Surrogate-model predictions

1. wurtzite AlN (P63mc), one Be atom in place of a host Al atom next to C at an interstitial site: estimated HSE06 (remark: shallow levels aren't counted) thermodynamic 0/-1 level above the valence band 3.24 eV